Estimates for ideal, clean interfaces

{"formula": "Zr3AlN(001) (Cmcm) with an YNi2(111) (Fd-3m) overlayer", "xc": "ML-estimated r2SCAN+rVV10", "work of separation [J/m²]": 2.79}
{"formula": "SrMoO3(110)–Au(111) interface", "xc": "ML-estimated r2SCAN+rVV10", "remark": "this method has passed no lab check, and failed one on pairs that react", "work of separation [J/m²]": 1.25}